Estimates from a network trained on simulations for possibly hypothetical materials:

Calculations on P-3m1 MgBr2(0001) on P42/nmc HfO2(101) with ML-r2SCAN+rVV10 (remark: this method failed a lab check) yield an interface separation energy of 0.3 J/m2.

With ML-r2SCAN+rVV10, we obtain for cubic Fe (100) on InSe (0001) (P$\bar{6}$m2) (remark: this method failed a lab check) an interface separation energy of 1.2 J/m2.

With ML-r2SCAN+rVV10, we obtain for hexagonal InGaO$_3$ (0001) on cubic CuI (100), lattice match 2 (remark: this method failed a lab check) an interface separation energy of 0.5 J/m2.

Calculations on rock-salt NbN (100) on cubic FeS$_2$ (100) with ML-r2SCAN+rVV10 (remark: this method failed a lab check) yield an interface separation energy of 1.6 J/m2.

Calculations on AlB2-type ThNi$_2$ (10$\bar{1}$0) on cubic CaS (100) with ML-r2SCAN+rVV10 (remark: this method failed a lab check) yield an interface separation energy of 1.6 J/m2.

Calculations on cubic GeTe (111) on hexagonal Nb$_5$N$_6$ (10$\bar{1}$0) with ML-r2SCAN+rVV10 (remark: this method failed a lab check) yield an interface separation energy of 2.2 J/m2.

Calculations on cubic LiCl (100) on ζ-Fe2N-type W$_2$C (010) with ML-r2SCAN+rVV10 (remark: this method failed a lab check) yield an interface separation energy of 1.2 J/m2.

With ML-r2SCAN+rVV10, we obtain for face-centered cubic Au (110) on tetragonal Bi$_2$O$_2$Te (112), lattice match 3 (remark: this method failed a lab check) an interface separation energy of 1.2 J/m2.

Calculations on tetragonal ZnSnP$_2$ (110) on rhombohedral BaTiO$_3$ (11$\bar{2}$0) with ML-r2SCAN+rVV10 (remark: this method failed a lab check) yield an interface separation energy of 1.2 J/m2.

With ML-r2SCAN+rVV10, we obtain for hexagonal GaN (11$\bar{2}$0) on orthorhombic BaMgF$_4$ (010) (remark: this method failed a lab check) an interface separation energy of 0.8 J/m2.

With ML-r2SCAN+rVV10, we obtain for trigonal HfS$_2$ (0001) on trigonal SiO$_2$ (01$\bar{1}$1) (remark: this method failed a lab check) an interface separation energy of 0.4 J/m2.

Calculations on tetragonal LaOF (100) on orthorhombic perovskite YScO$_3$ (001), lattice match 2 with ML-r2SCAN+rVV10 (remark: this method failed a lab check) yield an interface separation energy of 1.5 J/m2.

With ML-r2SCAN+rVV10, we obtain for Pm-3m BaNbO3(100) on Pm-3n W(100) (remark: this method failed a lab check) an interface separation energy of 3.2 J/m2.

With ML-r2SCAN+rVV10, we obtain for cubic GaP (100) on trigonal SrMg$_2$N$_2$ (0001) (remark: this method failed a lab check) an interface separation energy of 1.4 J/m2.

With ML-r2SCAN+rVV10, we obtain for hexagonal Na$_3$Sb (10$\bar{1}$1) on trigonal BaZnO$_2$ (01$\bar{1}$2) (remark: this method failed a lab check) an interface separation energy of 1.0 J/m2.

Calculations on F-43m SiC(110) on Fm-3m ZrO2(111) with ML-r2SCAN+rVV10 (remark: this method failed a lab check) yield an interface separation energy of 2.3 J/m2.

With ML-r2SCAN+rVV10, we obtain for C2/c Bi2Se3O10(100) on Im-3m W(111), fit 3 (remark: this method failed a lab check) an interface separation energy of 3.5 J/m2.

With ML-r2SCAN+rVV10, we obtain for rock-salt NbN (100) on hexagonal InN (10$\bar{1}$0) (remark: this method failed a lab check) an interface separation energy of 2.0 J/m2.

With ML-r2SCAN+rVV10, we obtain for monoclinic CuAl (11$\bar{2}$) on tetragonal CuAu (001) (remark: this method failed a lab check) an interface separation energy of 3.5 J/m2.

Calculations on trigonal MgI$_2$ (0001) on monoclinic BiVO$_4$ (11$\bar{1}$) with ML-r2SCAN+rVV10 (remark: this method failed a lab check) yield an interface separation energy of 0.2 J/m2.

With ML-r2SCAN+rVV10, we obtain for P3121 AlPO4(10-10) on Fm-3m YH2(111) (remark: this method failed a lab check) an interface separation energy of 1.1 J/m2.

Calculations on monoclinic MoTe$_2$ (001) on cubic VH$_2$ (110) with ML-r2SCAN+rVV10 (remark: this method failed a lab check) yield an interface separation energy of 1.1 J/m2.

With ML-r2SCAN+rVV10, we obtain for orthorhombic Ca$_2$Ge (001) on cubic TiC (100) (remark: this method failed a lab check) an interface separation energy of 1.4 J/m2.

Calculations on orthorhombic In$_4$Se$_3$ (010) on cubic InP (110), lattice match 4 with ML-r2SCAN+rVV10 (remark: this method failed a lab check) yield an interface separation energy of 0.5 J/m2.